trigonal Ag2InGaO4 (space group P-3m1), H interstitial; ML-r2SCAN with HSE06 band edges (remark: further charges may be stable); (+/0) level relative to the valence band maximum 1.7 eV
β-W, Y as a dilute alloying solute; ML-r²SCAN; enthalpy of dissolution of the solute from its elemental form 2.9 eV